an ML model of a dielectric-dependent hybrid with spin–orbit coupling predicts that a SrSn0.5Ti0.5O3/Ba0.5Pb0.5TiO3 heterostructure on SrTiO3(001) (remark: this method failed a lab check) has a hole barrier from the first layer into the second of -1.43 eV. ML-r²SCAN+rVV10 predicts that K2Li2ThS4 (P-1) has a hole mass of 2.14 m_e. ML-r2SCAN predicts that the (118) surface of In2Ni4N (I4/mmm, #139) has a surface energy of 1.16 J/m2. ML-HSE06 predicts that MgSb2Te4 (Cmc21, #36) has an estimated band gap of 0.89 eV. ML-r²SCAN+rVV10 predicts that the (100) surface of Bi3AsSe3 (P21/m, #11) (from the bulk band edges) has an ionization energy of 5.00 eV. an ML model of a dielectric-dependent hybrid with spin–orbit coupling gives LaGa0.5Lu0.5O3/Ba0.5Sr0.5Zr0.25Hf0.75O3 on KTaO3(001) (remark: this method failed a lab check) a hole barrier from the first layer into the second of 0.72 eV. ML-r²SCAN+rVV10 with HSE06 band edges predicts that P-3m1 Ni2In3(10-10) on Pbam Bi2Al4O9(001) (remark: this method failed a lab check) has an electron barrier of 1.36 eV. ML-r2SCAN gives Cd and Zn on each other's sites in Sn2ZnCdAs4 (I-4, #82) (charge: 0) an energy to exchange two nearby atoms of -0.06 eV.